# ML estimates

* Hf4In2BN [#164]: ML-r2SCAN meta-GGA predicted band gap 0.00 eV
* Na2Zn4W4TiO16F6 [#12]: ML-r2SCANh electronic permittivity 3.62
* ScNiGa2/AlGaSb2(001) contact: ML-r2SCAN meta-GGA interface energy 0.67 J/m²
* P63/mmc Ru(0001) on F-43m CdSe(110), fit 2: ML-r2SCAN+rVV10 with HSE06 band edges (remark: this method failed a lab check) electron barrier -0.45 eV